The numbers that follow are not calculations or measurements: all are machine-learned estimates of what the specified method would give. Some random noise has been added.

Here the pair stabilization energy (energy saved by combining two neutral defects into a neutral complex) for SiGe (F-43m) with Hf substituting for Ge sitting right next to substitutional Se on the Ge site is given by ML-predicted HSE06 as about 0.84 eV.
If ML-predicted HSE06 is used for Ga occupying one Si site as a nearest neighbour of W occupying one Ge site in SiGe, the resulting binding energy (energy released when two neutral defects form a neutral pair) is -0.03 eV.
Note on the SMgV cluster in silicon: total association energy (energy released when the vacancy and all dopants come together, all species neutral) with ML-predicted HSE06 is 5.46 eV.
Applied to a defect pair in Si (Fd-3m) with Y substituting for Si next to the Si monovacancy, ML-predicted HSE06 gives the neutral binding energy (referenced to the two isolated neutral defects, positive if pairing is favoured) as 3.5 eV.
ML-predicted HSE06 | Ba substituting for Ge and a single Hf interstitial side by side in Ge (Fd-3m) | pairing energy (isolated neutral defects minus neutral pair, positive if bound) | about 2.6 eV
In the case of the nearest-neighbour configuration of the Zr_Ge substitutional defect and one Mn atom in an interstitial position in SiGe, ordered as zinc blende (the real alloy is random), the neutral binding energy (referenced to the two isolated neutral defects, positive if pairing is favoured) from ML-predicted HSE06 is 1.17 eV.
For the GaIn2V cluster in Ge, we find the ML-predicted HSE06 total neutral-cluster binding energy to be about 2.6 eV.
ML-predicted HSE06 predicts the binding energy (energy released when two neutral defects form a neutral pair) for the first-neighbour pair formed by the S interstitial and Ca on the Ge sublattice in germanium to be 1.8 eV.
